## Ce4Ni9Al27 (space group Cmcm)
ML-DFT (r2SCAN) results
shear modulus: 82 GPa

## hexagonal Dy₆TlGa₂ (space group P-62m)
ML-DFT (r2SCAN) results
shear modulus: 32.8 GPa

## hexagonal Si₁₂Ge₄Mo₉Pt₉ (space group P-6)
ML-DFT (r2SCAN) results
shear modulus: 90 GPa

## monoclinic SrCoMnN₂ (space group P2/c)
ML-DFT (r2SCAN) results
shear modulus: 40.9 GPa

## UPt2Si2 (space group P4/nmm)
ML-DFT (r2SCAN) results
shear modulus: 55 GPa

## Ca2TiIr4Si3 (space group P-4m2)
ML-DFT (r2SCAN) results
shear modulus: 62 GPa

## orthorhombic La₃Ti₂Ni₈Sb₆P₄ (space group Immm)
ML-DFT (r2SCAN) results
shear modulus: 54 GPa

## CsRh48Zn8 (space group P2/m)
ML-r2SCAN+rVV10 results
shear modulus: 79 GPa